Learned estimates of DFT results (not calculations).

ML-r²SCAN with HSE06's shift predicts that non-crystalline Ga$_{52}$Si$_{28}$Se$_{20}$ (at.%) (remark: a learned potential made the glass; this method failed a lab check) has an estimated optical band gap (Tauc) of 1.07 eV.
ML-r²SCAN+rVV10 gives non-crystalline ZnO–WO$_3$–Ga$_2$O$_3$ (50 mol% ZnO, 36.4 mol% WO$_3$, 13.6 mol% Ga$_2$O$_3$) (remark: a learned potential made the glass) a formation energy per atom (E$_{form}$) of -1.97 eV/atom.
ML-r²SCAN gives a (10$\bar{1}$1)-oriented surface of Ga$_8$Sc$_{18}$AlN$_{27}$ [P3m1] a specific surface energy of 1.82 J m-2.
ML-r²SCAN gives the (001) surface of Ta2CoSi2 [C2/m] a DFT-r2SCAN adsorption energy of atomic hydrogen of -0.76 eV.
ML-r²SCAN predicts that a dilute Sn solute in Ti [P63/mmc] has a dissolution energy from the elemental solute of -1.10 eV.
ML-r²SCAN predicts that amorphous Al$_2$O$_3$ covered by crystalline Cr$_3$Ta (remark: a learned potential made the glass; this method failed a lab check) has an effective work function of 4.04 eV.
ML-HSE06 + spin-orbit coupling gives In0.8125Al0.1875As/InAs on In0.25Ga0.75As(110) (remark: this method failed a lab check) a VBO (In$_{0.8125}$Al$_{0.1875}$As relative to InAs) of -0.17 eV.
ML-HSE06 gives Y6Te2C6BrO8F5 [C2/c] an estimated energy band gap of 2.27 eV.
ML-r²SCAN+rVV10 predicts that the SnS monolayer/TiC(100) interface has a work of separation without relaxation of 0.70 J m-2.
ML-r²SCAN with hybrid band edges predicts that amorphous BPO4 on monolayer MoS2 (remark: a learned potential made the glass; this method failed a lab check) has a CBO (BPO$_4$ relative to MoS$_2$) of 3.30 eV.
ML-r²SCAN gives Be$_3$ZnTe$_8$ [P$\bar{1}$] a heat of formation of -0.26 eV/atom.
ML-r²SCAN gives Ti3CoGa2C [Fd-3m] an estimated energy band gap of 0.00 eV.
ML-r²SCAN predicts that a (110)-oriented surface of Cs$_2$Be$_2$O$_3$ [P2$_1$/c] has a specific surface energy of 0.30 J m-2.
ML-r²SCAN predicts that non-crystalline Si$_{0.5}$Sc$_{0.5}$O$_{1.55}$N$_{0.13}$ (remark: a learned potential made the glass) has an estimated bandgap with tail states of 3.69 eV.
ML-r²SCAN predicts that a (11$\bar{2}$0)-oriented surface of Ho$_3$Mg$_4$Ga$_3$Ag$_5$Sn$_3$ [P3m1] has a work function φ of 4.08 eV.
ML-r²SCAN gives KNa$_2$InO$_3$ [Pmmn] an electronic contribution to the dielectric constant of 3.02.
ML-r²SCAN+rVV10 predicts that LiTa$_2$S$_4$ in bilayer form (remark: this method failed a lab check) has a separation work of 0.395 J m-2.
ML-r²SCAN gives Ba$_8$O$_7$ [R$\bar{3}$m] a B$_0$ of 59 GPa.
ML-HSE06 gives BiCu$_2$F$_8$ [I422] an estimated energy band gap of 0.00 eV.
ML-r²SCAN with HSE06 band edges predicts that the PtGe$_2$/H-terminated diamond(111) interface (remark: this method failed a lab check) has an n-type SBH of 4.83 eV.
ML-r²SCAN+rVV10 with HSE06 band edges predicts that substitutional N on the Se site (N$_{Se}$) in Mg$_3$HgSe$_4$ [P$\bar{4}$3m] (in the growth environment that most promotes this defect) (remark: further charges may be stable) has a defect formation energy with E$_F$ halfway between the VBM and CBM of 3.31 eV.
ML-r²SCAN gives NaIn$_7$Cu$_{12}$Se$_{12}$ [P1] an estimated energy band gap of 0.29 eV.
ML-r²SCAN predicts that BaHfSc$_2$Si$_3$O$_{12}$ [P$\bar{1}$] has a B$_0$ of 119 GPa.
ML-HSE06 gives Ba$_2$ReO$_3$N [P6$_3$mc] an estimated energy band gap of 2.24 eV.
ML-r²SCAN gives Pd$_8$SiBi$_2$ [C2/m] an elastic shear modulus of 27.7 GPa.
ML-HSE06 gives K$_2$Hg$_5$SeI$_4$Cl$_4$ [P2$_1$] an estimated energy band gap of 3.06 eV.
ML-r²SCAN predicts that C2H2N6 [P21/c] has an orientation-averaged linear expansion coefficient α(300 K) of 25.0 10⁻⁶/K.
ML-HSE06 predicts that SrAlTe$_2$ [Pm] has an estimated energy band gap of 1.11 eV.
ML-r²SCAN gives AgMgGe$_{22}$O$_{46}$ [P$\bar{1}$] an average electron effective mass of 6.2 m_e.
ML-HSE06 predicts that a (100)-oriented surface of KBeF$_3$ [C2] (from the bulk band edges) has an ionisation energy of 9.45 eV.
ML-r²SCAN gives a (103)-oriented surface of SrCoAl [P4/nmm] a specific surface energy of 0.72 J m-2.
ML-DD-RSH-CAM predicts that substitutional La on the Sr site (La$_{Sr}$) in SrCuScSe$_2$S [Cmcm] (remark: further charges may be stable) has a (+1/0) charge transition level above the VBM of 1.91 eV.